Learned estimates of DFT results for materials that may not exist.

Al2In9Mo [P4/mmm], Mo and In on each other's sites, charge: 0 by ML-r2SCAN → energy to exchange two nearby atoms 1.9 eV
monoclinic CsRb$_{2}$Te$_{3}$Cl$_{15}$O$_{6}$(100) [C2, no. 5] by ML-r2SCAN+rVV10 → ionization potential 7.0 eV